Rough figures, taken from calculations and perturbed at random.

Within the approximate HSE approximation, the metastable transition level ε(7+/8+) measured down from the CBM for C on O's site next to C on O's site in HfZrO4 (Pc, an ordered alloy) (remark: the host may rearrange around C_O–C_O(+8); C_O–C_O(+8) may not be converged; a level of C_O–C_O may be missing) takes the value about 2.89 eV.
Checked the approximate HSE metastable transition level ε(+/2+) measured down from the CBM for F on O's site next to F on O's site in cubic Sc2O3 (Ia-3) and got 0.54 eV.
For a Li atom occupying an Al lattice site next to H in an interstitial position (Li_{Al}–Hᵢ) in 2H-aluminum nitride, approximate HSE gives the metastable transition level ε(3−/2−) measured down from the CBM as 2.53 eV.
We report the approximate HSE metastable transition level ε(+/2+) measured down from the CBM for an As atom occupying a Ge lattice site next to a Sb atom occupying a Ge lattice site (As_{Ge}–Sb_{Ge}) in rutile germanium dioxide (P4₂/mnm) as about 0.0 eV.
